| Compound | Symmetry | System | Functional | Remark | E(1+/0) - E_VBM [eV] |
|---|---|---|---|---|---|
| La2Ho4Te12Pb3 | P2/m | Ho on Pb's site | ML-DD-RSH-CAM | further charges may be stable; 4f levels left out | 1.4 |
| SrZn2O3 | Immm | S on O's site | ML-HSE06 | further charges may be stable | 0.4 |
| monoclinic Ca₅SeS₄ | C2/m | vacant Se site (Vac_{Se}) | ML-r²SCAN with HSE06 band edges | further charges may be stable | 2.6 |
| monoclinic Al₂Ge₂O₇ | C2/c | N on the O site (N_{O}) | ML-HSE06 | further charges may be stable | 1.6 |
| tetragonal Ag₂MgGeO₄ | I-4 | vanadium on the Mg site | ML-HSE06 | further charges may be stable | 1.8 |
| monoclinic Sr₃W₂O₉ | C2/c | Li at an interstitial site (Liᵢ) | ML-HSE06 | further charges may be stable | 3.9 |
| MgSeO4 | Cmcm | interstitial H | ML-r²SCAN with HSE06 band edges | further charges may be stable | 3.6 |
| tetragonal YSF (yttrium sulfide fluoride) | P4/nmm | H at an interstitial site (Hᵢ) | ML-HSE06 | further charges may be stable | 2.3 |